Rough figures, taken from calculations and perturbed at random

Task: estimate the approximate hybrid DFT (HSE06) result for Y on Hf's site next to Y on Hf's site in HfZrO4 (Pc) (an ordered alloy) (remark: the host may rearrange around Y_Hf–Y_Hf(+2); the host may rearrange around Y_Hf–Y_Hf(+1)).
Answer: double donor level (2+/1+) above Ev 0.33 eV

Q: What does approximate hybrid DFT (HSE06) give for a vacant lanthanum site complexed with a silicon substitutional on aluminum (Vac_La–Si_Al) in rhombohedral perovskite lanthanum aluminate (remark: the host may rearrange around Si_Al–v_La(+1); the host may rearrange around Si_Al–v_La(0))?
A: The donor level (1+/0) below Ec is 4.84 eV.

Q: What does approximate hybrid DFT (HSE06) give for lithium in an interstitial position complexed with a calcium substitutional on hafnium (Li_i–Ca_Hf) in monoclinic hafnium oxide?
A: The binding energy Eb for Ca_Hf^{2-} + Li_i^{1+} -> (Ca_Hf–Li_i)^{1-} (isolated defects minus complex) is 0.9 eV.

Task: estimate the approximate hybrid DFT (HSE06) result for C on N's site next to Mg on Al's site in wurtzite AlN (P63mc) (remark: C_N–Mg_Al(+4) can rearrange into a lower defect; C_N–Mg_Al(+4) may not be converged).
Answer: transition level (4+/0) above Ev 0.9 eV